Crystal	Space group	Theory	Cohesive energy E_c [eV per atom]
Fe₂MoO₆	R3m, No. 160	ML-DFT (r2SCAN)	5.29
Zr18Bi2Te4Au3	P-3m1	ML-r2SCAN+rVV10	5.53
Na₂Ni₃Mn₂Sn₂O₁₀	P1̄, No. 2	ML-DFT (r2SCAN)	4.70
SrCuAlTe₃	P2₁/m, No. 11	ML-r2SCAN+rVV10	3.74
Hf₅Mg₃B	P6₃/mcm, No. 193	ML-DFT (r2SCAN)	4.86
CaCu4Zn8	I41md	ML-DFT (r2SCAN)	2.39
Hf₄BN₃	Pm3̄m, No. 221	ML-DFT (r2SCAN)	7.44
NiCuIn₄	P4/mmm, No. 123	ML-DFT (r2SCAN)	3.14
Rb₂HgZn₂S₄	C2/m, No. 12	ML-r2SCAN+rVV10	2.95
Ba₇Cd₆PoTe₁₂Pb₃	C2, No. 5	ML-r2SCAN+rVV10	3.44
Ge₂OAs₂	Cmc2₁, No. 36	ML-r2SCAN+rVV10	3.82
Sr₂Ag₄Al₃	Fmmm, No. 69	ML-DFT (r2SCAN)	3.07
Cu₂Pd₃Te₄	R3m, No. 160	ML-r2SCAN+rVV10	3.71
YZrAu₂	Amm2, No. 38	ML-DFT (r2SCAN)	4.93
Ca₃Ge₄O₈	I4/mmm, No. 139	ML-DFT (r2SCAN)	5.14
Li₂BaGeS₄	I4̄2m, No. 121	ML-r2SCAN+rVV10	4.18
Mg₃Pt₂Cu	Cmmm, No. 65	ML-DFT (r2SCAN)	4.01
Ta7SeS13	R3	ML-r2SCAN+rVV10	6.00
LaCu2GaSi	P4/nmm	ML-DFT (r2SCAN)	4.42
Ca₄La₆Al₁₅Pt₁₂Au₈	P4mm, No. 99	ML-DFT (r2SCAN)	5.06
PbSnCl₄	C2/m, No. 12	ML-r2SCAN+rVV10	3.18
Ni₃AlN₃	P2/m, No. 10	ML-DFT (r2SCAN)	4.80
BaHfSi₂O₇	C2, No. 5	ML-DFT (r2SCAN)	6.79
NbMg₃	Pm3̄m, No. 221	ML-DFT (r2SCAN)	2.78